Estimates for ideal, clean interfaces

monoclinic barium orthotitanate (010) covered by hexagonal aluminum nitride (0001)A
functional: ML-r²SCAN+rVV10
work of separation: 1.5 J/m²

I4/m Nb5Te4(110) on P6/mmm YB2(11-20)
functional: ML-r²SCAN+rVV10
work of separation: 1.6 J/m²

cubic potassium chloride (110) covered by cubic thorium(IV) phosphide (110)
functional: ML-r²SCAN+rVV10
work of separation: 0.5 J/m²

Fm-3m Co2MnGa(111) on R-3m TlBiTe2(0001)
functional: ML-r²SCAN+rVV10
remark: this method failed a lab check: work of separation
work of separation: 1.3 J/m²